A fitted model's guesses for known or invented materials (not simulated directly)

With ML-r2SCAN+U, we obtain for Co2O12Te3 [#167] an estimated band gap volume deformation potential of -1.73 eV.

Calculations on Cd4Hg2S9Zn3 [#33] with ML-r²SCAN yield an estimated band gap volume deformation potential of -2.50 eV.

Calculations on Cd2O4P [#74] with ML-r2SCAN+U yield an estimated band gap volume deformation potential of -3.05 eV.

Calculations on Cs4Nb2S9 [#15] with ML-r2SCAN+rVV10 yield an estimated band gap volume deformation potential of 0.54 eV.

Calculations on B4Ga8O18 [#12] with ML-r²SCAN yield an estimated band gap volume deformation potential of -7.01 eV.

With ML-r2SCAN+rVV10, we obtain for CdH12O6Si12 [#15] an estimated band gap volume deformation potential of 1.79 eV.

Calculations on Li4P2Ra [#166] with ML-r2SCAN+rVV10 yield an estimated band gap volume deformation potential of 1.24 eV.

With ML-r2SCAN+rVV10, we obtain for CrCuSe3Sr [#11] an estimated band gap volume deformation potential of -1.37 eV.

With ML-r²SCAN, we obtain for LuNiO5Ta [#156] an estimated band gap volume deformation potential of 1.03 eV.

With ML-r²SCAN, we obtain for O4PdTe [#12] an estimated band gap volume deformation potential of 0.12 eV.

With ML-r2SCAN+U, we obtain for CoO6PbSr [#5] an estimated band gap volume deformation potential of 0.44 eV.

Calculations on Cu3Cr(PO4)4 [Pm] with ML-r2SCAN+U yield an estimated band gap volume deformation potential of 0.06 eV.

With ML-r²SCAN, we obtain for AgPS4Zn [#82] an estimated band gap volume deformation potential of 1.10 eV.

With ML-r2SCAN+rVV10, we obtain for Bi2Cl2MoO5 [#13] an estimated band gap volume deformation potential of 3.17 eV.

With ML-r²SCAN, we obtain for CoThSe3 [Cmcm] an estimated band gap volume deformation potential of 2.18 eV.

With ML-r²SCAN, we obtain for Sr5Ta4O15 [P-3m1] an estimated band gap volume deformation potential of -0.24 eV.

With ML-r2SCAN+rVV10, we obtain for AsPSr3 [#14] an estimated band gap volume deformation potential of -1.93 eV.

With ML-r2SCAN+rVV10, we obtain for Se6Si2Te [#146] an estimated band gap volume deformation potential of 1.29 eV.

With ML-r²SCAN, we obtain for O5SbTa [#62] an estimated band gap volume deformation potential of -6.12 eV.

With ML-r²SCAN, we obtain for Co4O7 [#2] an estimated band gap volume deformation potential of 0.82 eV.

Calculations on ClCuH7N2O6P [#62] with ML-r2SCAN+rVV10 yield an estimated band gap volume deformation potential of 0.10 eV.

Calculations on BiO3S3Y3 [#160] with ML-r2SCAN+rVV10 yield an estimated band gap volume deformation potential of 1.44 eV.

With ML-r2SCAN+rVV10, we obtain for C8H10N4OS2 [P21] an estimated band gap volume deformation potential of 1.37 eV.

With ML-r²SCAN, we obtain for Na2O3Ru [#15] an estimated band gap volume deformation potential of 0.36 eV.

Calculations on F3O3Rb2 [#148] with ML-r²SCAN yield an estimated band gap volume deformation potential of 0.13 eV.

Calculations on BaAg2SiTeSe3 [P1] with ML-r2SCAN+rVV10 yield an estimated band gap volume deformation potential of 2.41 eV.

With ML-r²SCAN, we obtain for CuLu3O5 [#187] an estimated band gap volume deformation potential of -1.48 eV.

Calculations on CaP4 [P21/c] with ML-r²SCAN yield an estimated band gap volume deformation potential of 2.42 eV.

With ML-r²SCAN, we obtain for langasite-type Ge2La3O14SbZn3 an estimated band gap volume deformation potential of -2.68 eV.

Calculations on BiGaS3 [#14] with ML-r2SCAN+rVV10 yield an estimated band gap volume deformation potential of 2.77 eV.

Calculations on BCsO4Ti [#186] with ML-r2SCAN+U yield an estimated band gap volume deformation potential of -1.73 eV.

With ML-r²SCAN, we obtain for Ag2GeMnS2Te2 [#5] an estimated band gap volume deformation potential of -1.87 eV.